ML-r2SCAN+rVV10 predicts that amorphous Ti60Y40 oxide (remark: a learned potential made the glass) has a formation energy of -3.58 eV/atom.
ML-HSE06 gives Ti3PO8 [C2/m] an electronic permittivity of 4.81.
ML-r2SCAN+rVV10 predicts that the Ti2CCl2–1L-PtS2 interface has a unrelaxed work of separation of 0.24 J/m².
ML-r2SCAN+rVV10, without spin-orbit coupling, averaged at 300 K, over all directions gives olivine-type ScLiSiO4 a mean hole mass of 2.96 mₑ.